A fitted model's guesses for possibly hypothetical materials.

formula  space group  system  theory  remark  result
AgCs  I4_1md, #109  neutral vacant Cs site (Va(Cs)), Cs-rich  ML-r2SCAN  -  energy of formation 1.27 eV
PtTiHfO6  Pna2_1, #33  -  ML-r2SCAN  without LO-TO splitting  ω_max(Γ) 793 cm^-1
lanthanum oxide iodide  P4/nmm, #129  (001) face, from the bulk band edges  ML-HSE06  -  VBM depth below vacuum 7.13 eV
AuCo14  P4_2/mnm, #136  (211) face  ML-PBEsol  -  electron work function 4.83 eV
Mn12Zr2P7  P-6, #174  (10-10) face  ML-RPBE  -  ΔE_C (RPBE) 1.45 eV
TaHf2Te  P4/mmm, #123  -  ML-r2SCAN  -  predicted E_g 0.00 eV
PtPdNbTa  P4mm, #99  (211) face  ML-r2SCAN  -  surface energy γ 2.42 J m-2
V2CAs2  R-3m, #166  (01-18) face  an ML model of the study of adsorption in HSE06+D4 (starting from r2SCAN+rVV10's structures)  -  HSE06+D4 adsorption energy of sulfur -0.94 eV
Sn2La2Te2S3  P-3m1, #164  (10-13) face  ML-r2SCAN+rVV10  -  VBM depth below vacuum 4.66 eV
In(101) on Ti2N(101) (anti-rutile structure)  -  -  ML-r2SCAN+rVV10  this method failed a lab check  ideal work of separation (W_sep) 2.33 J m-2
Ba2P2O5  P2_1/c, #14  -  ML-r2SCAN  without LO-TO splitting  ω_max(Γ) 982 cm^-1
SnCs4GeS6  Cm, #8  -  ML-r2SCAN+rVV10  -  effective mass of a hole (m*_h) 6.2 m_0
In7Au  Fm-3m, #225  -  an ML model of the bands' velocities (r2SCAN, with PBEsol's spin-orbit correction)  -  unscreened plasma frequency ω_p from the r²SCAN functional 8.40 eV
amorphous Si43Al42Y15 oxynitride with 19% N  -  -  an ML model of a learned potential  -  ρ 3.15 g cm⁻³
crystalline CoVN2/a-HfO2 stack  -  -  ML-r2SCAN  a learned potential made the glass; this method failed a lab check  effective gate work function φ_m,eff 4.20 eV
Na2Se(111)/SnO2(110) stack  -  -  ML-r2SCAN+rVV10 with HSE06 band edges  -  valence-band offset (Na2Se minus SnO2) 2.58 eV
amorphous SiO2/HfO2 gate stack with 75% Th–25% V oxide dipole layer  -  -  ML-r2SCAN  a learned potential made the glass; this method failed a lab check; the HfO2 is largely crystalline  threshold voltage shift ΔV_th -0.324 V
Al2Sb2Ru3Rh  P4/mmm, #123  -  ML-r2SCAN  -  compression modulus 190 GPa
ScLa5P4  P1, #1  -  ML-HSE06  -  predicted E_g 0.00 eV
Mn5Li2Si5O16  P1, #1  (001) face  ML-r2SCAN+U  -  surface energy γ 0.82 J m-2
crystalline TaWN2/a-SiO2 stack  -  -  ML-r2SCAN  a learned potential made the glass  work of separation W_sep without relaxation 0.63 J m-2
Tl2TeH6S8ICl7  P-1  -  ML-r2SCAN+rVV10  -  effective mass of a hole (m*_h) 4.2 m_0
Hf2CaN3  P-3m1, #164  (01-13) face  ML-r2SCAN  -  electron work function 2.24 eV
Fe2AsAu5  C2/c  -  ML-HSE06  -  predicted E_g 0.00 eV
Al5As3S3  Pna2_1, #33  (010) face  an ML model of the study of adsorption in HSE06+D4 (starting from r2SCAN+rVV10's structures)  -  HSE06+D4 adsorption energy of carbon 4.18 eV
CuAu(101)/LaInO3(001) (orthorhombic perovskite structure)  -  -  ML-r2SCAN+rVV10  this method failed a lab check  ideal work of separation (W_sep) 1.24 J m-2
Au impurity in Ir at T = 700 K  -  -  ML-r2SCAN  -  GB segregation free energy -0.69 eV
crystalline NbCoC2/a-Al2O3 stack  -  -  ML-r2SCAN  a learned potential made the glass  work of separation W_sep without relaxation 1.11 J m-2
Bi2NiZn2GeO8  P2_1/c, #14  (100) face  ML-r2SCAN+U  -  VBM depth below vacuum 5.47 eV
sodium hexafluoroarsenate(V)  R-3, #148  -  ML-r2SCAN  -  ε_s 4.03
V2TiSrO8  C2/c, #15  -  ML-r2SCAN, quasi-harmonic to first order  -  direction-averaged linear expansion coefficient α_L(300 K) computed with the r2SCAN functional 7.9 ppm/°C
SnPd5Y  P4/mmm, #123  (103) face  ML-PBEsol  -  electron work function 4.36 eV